Estimates for ideal, clean interfaces

Compound  Theory  Remark  Work of separation [J/m²]
film of YB₂(10-11) (P6/mmm) on In(101) (I4/mmm)  estimated r2SCAN+rVV10  -  1.86
Pnma SrSnO3(010) on F-43m CdS(100)  estimated r2SCAN+rVV10  -  1.38
film of In(001) (I4/mmm) on CoSn(20-21) (P6/mmm)  estimated r2SCAN+rVV10  -  1.81
film of FePt(001) (P4/mmm) on Co₂Si(101) (Pnma)  estimated r2SCAN+rVV10  -  4.67
Pnnm PtGe2(110) on F-43m AlSb(100)  estimated r2SCAN+rVV10  this method failed a lab check: work of separation  1.26
film of Mo(100) (Im-3m) on V₅Si₃(100) (I4/mcm)  estimated r2SCAN+rVV10  -  5.08
film of Zr₃Te(100) (I-4) on TiRu(100) (Pm-3m)  estimated r2SCAN+rVV10  -  4.14
film of YSi₂(001) (I4₁/amd) on FePt(101) (P4/mmm)  estimated r2SCAN+rVV10  -  3.13